Properties predicted by machine learning for materials that may not exist (not first-principles results):

ML-r²SCAN on a learned potential's paths gives vacancy-mediated Au self-diffusion in Ni₂AuSn in Fm-3m, no. 225 (path: the easiest) an E_mig of 0.71 eV.